A fitted model's guesses (not simulated directly)

ErYO2(SeO4) (P-1), (01-1) facet; ML-r2SCAN+rVV10 (remark: 4f levels left out); VBM depth below vacuum 7.21 eV